Crystal & Space group & Case & Theory & Remark & Result \\
\hline
BaO (100) [Fm-3m] grown on V2O5 (001) [P21/m] & - & - & ML-r2SCAN+rVV10 & this method failed a lab check & work per unit area to separate the interface into two free surfaces 0.8 J m⁻² \\
Pd7In8(111) slab & Pm-3m, No. 221 & - & ML-RPBE & - & RPBE-calculated oxygen adsorption energy ΔE_O* 1.1 eV \\
LiTaO3 (11−20)/Pb (001) interface & - & - & ML-r2SCAN+rVV10 with HSE06 band edges & - & Schottky barrier height for electrons 0.9 eV \\
Ca & Im-3m & dilute P solute & ML-r2SCAN meta-GGA & - & solution energy relative to the elemental solute -1.9 eV \\
Cd3GdInSe6(11-20) slab & R-3c, No. 167 & from the bulk band edges & ML-r2SCAN+rVV10 & - & valence band maximum below the vacuum level 5.8 eV \\
Be4B on 3C-SiC (001) & - & - & ML-r2SCAN meta-GGA & - & interface energy E_int 2.1 J m⁻² \\
ZrC (100) contact to ML SnSe2 & - & - & ML-r2SCAN+rVV10 with HSE06 band edges & this method failed a lab check & Schottky barrier height for electrons 0.0 eV \\
Sb & R-3m & dilute Pd solute & ML-r2SCAN+rVV10 & - & solution energy relative to the elemental solute 0.1 eV \\
YNi2GeSb(101) slab & P4/nmm, No. 129 & - & an ML model of the study of adsorption in HSE06 (starting from r2SCAN's structures) & - & energy of hydrogen adsorption with the Heyd–Scuseria–Ernzerhof (HSE06) functional -0.5 eV \\
cadmium aluminate & Fd-3m, No. 227 & vacancy-mediated oxygen self-diffusion, ion charge: -2, path: the easiest & ML-HSE06 on a learned potential's paths & - & migration energy barrier 0.9 eV \\
AuZn on O-terminated diamond (111) & - & - & ML-r2SCAN with HSE06 band edges & this method failed a lab check & Schottky barrier height for electrons 4.1 eV \\
YSbSe3 & P21/m & Mg on Y's site & ML-HSE06 hybrid DFT & further charges may be stable & acceptor ionization energy (0/-) 0.0 eV \\
Ca2TiIr5B2(210) slab & P4/mbm, No. 127 & - & ML-r2SCAN meta-GGA & - & work function Φ 3.6 eV \\
amorphous Hf0.77Zr0.2Al0.03O1.142N0.562 & - & - & ML-r2SCAN meta-GGA & a learned potential made the glass & DC dielectric constant 24 \\
Ni2ZnGe & I41/amd, No. 141 & - & ML-r2SCAN meta-GGA & - & K0 163 GPa \\
Zn2OSe & P4/nmm & - & ML-r2SCAN meta-GGA & - & average electron effective mass 0.19 m_0 \\